ML estimates for materials that may not exist (not first-principles results).

Fe9Cu2SnSe13S2 (C2/m)
functional: ML-r2SCAN
electronic permittivity by r2SCAN: 13.9

Na2BeF4 (Pnma, #62)
functional: ML-r2SCAN
static dielectric constant: 4.51

SrTe4PbO10 (Cc, #9)
functional: ML-HSE06, on the structure from r2SCAN+U
electronic permittivity: 4.13

K6TaNb5O18 (Pm, #6)
functional: ML-r2SCAN
hole mass: 3.3 m_e

TlNiPO4 (C2/c, #15), neutral O-site vacancy (VO), O-rich limit
functional: ML-r2SCAN
formation energy: 4.51 eV

R-3m KNdS2(10-14) on Fm-3m MgO(100)
functional: ML-r2SCAN+rVV10 with HSE06 band edges
remark: 4f levels left out
valence offset (film less substrate): 1.22 eV

Hf7Ru2B11 (Cmcm)
functional: ML-r2SCAN
formation energy: -0.98 eV per atom

amorphous 40Ta2O5-28.1GeO2-23.7ZrO2-8.1B2O3 (mol%)
functional: ML-r2SCAN with HSE06's shift
remark: a learned potential made the glass; this method failed a lab check
predicted Tauc gap: 4.89 eV

YZn(110)/SnS2(0001) interface
functional: ML-r2SCAN+rVV10
remark: this method failed a lab check
work of separation: 3.30 J/m²

SrMgMnS3 (Cmcm, #63)
functional: ML-r2SCAN
predicted band gap: 2.21 eV

amorphous Sb46Na34P14Ge6 oxide
functional: ML-r2SCAN+rVV10
remark: a learned potential made the glass
density: 4.40 g/cm³

Ca6InAl (I4/mmm, #139)
functional: ML-r2SCAN
plasma frequency: 3.83 eV